Machine-learning estimates, not calculations

R-3m NaYS2(0001) on R-3m RbLuO2(10-14) by estimated r2SCAN+rVV10 → work per unit area to separate the interface into two free surfaces 0.77 J/m²